Crystal  Method  Remark  Ideal work of separation (W_sep) [J m⁻²]
cubic LiTl(110)/cubic ZnSe(100), coincidence cell 2  ML-r2SCAN+rVV10  this method failed a lab check  0.9
trigonal Ta2C(0001)/cubic Cu(100), coincidence cell 3  ML-r2SCAN+rVV10  this method failed a lab check  4.4
hexagonal Ti3Al(20-21)/trigonal MgO2H2(0001)  ML-r2SCAN+rVV10  this method failed a lab check  0.7
tetragonal NbO2(100)/monoclinic As2Se3(010)  ML-r2SCAN+rVV10  this method failed a lab check  0.5